ML-r²SCAN gives NaZn(CO3)(OH) (#31) (T/K = 300) a lattice contribution to the thermal diffusivity of 0.78 mm²/s.
ML-r2SCAN+rVV10 gives MgBi2Te4 (#166) (T/K = 300) a lattice contribution to the thermal diffusivity of 1.21 mm²/s.
ML-r²SCAN predicts that scheelite-type RbIO4 (T/K = 300) has a lattice contribution to the thermal diffusivity of 0.54 mm²/s.
ML-r²SCAN gives HgGa4P4S (#160) (T/K = 300) a lattice contribution to the thermal diffusivity of 3.82 mm²/s.
ML-r2SCAN+U gives CaNiAs2O7 (P-1) (at 300 K) a lattice contribution to the thermal diffusivity of 0.92 mm²/s.
ML-r2SCAN+U predicts that Rb3Ni2F7 (#139) (T/K = 300) has a lattice contribution to the thermal diffusivity of 1.17 mm²/s.
ML-r²SCAN gives Cs2CaTa2O7 (I4/mmm) (at 300 K) a lattice contribution to the thermal diffusivity of 2.14 mm²/s.
ML-r2SCAN+rVV10 gives Sr5MgS6 (#12) (T/K = 300) a lattice contribution to the thermal diffusivity of 2.07 mm²/s.
ML-r²SCAN gives CaMgSi2As4S12 (#156) (T/K = 300) a lattice contribution to the thermal diffusivity of 0.98 mm²/s.
ML-r²SCAN gives Fr2CdO2 (#14) (T/K = 300) a lattice contribution to the thermal diffusivity of 0.46 mm²/s.
ML-r2SCAN+rVV10 predicts that PbS2O6 (#12) (T/K = 300) has a lattice contribution to the thermal diffusivity of 0.48 mm²/s.
ML-r²SCAN gives ScInCO (#166) (T/K = 300) a lattice contribution to the thermal diffusivity of 2.88 mm²/s.
ML-r2SCAN+U gives MgFeNiAg2F9 (P-31c) (at 300 K) a lattice contribution to the thermal diffusivity of 0.53 mm²/s.
ML-r²SCAN predicts that Na2ZnBe2O4 (Cm) (at 300 K) has a lattice contribution to the thermal diffusivity of 1.52 mm²/s.
ML-r2SCAN+U predicts that Ni3CoBr8 (#21) (T/K = 300) has a lattice contribution to the thermal diffusivity of 1.67 mm²/s.
ML-r²SCAN gives Rb2Mn(ClO3)6 (#148) (T/K = 300) a lattice contribution to the thermal diffusivity of 0.44 mm²/s.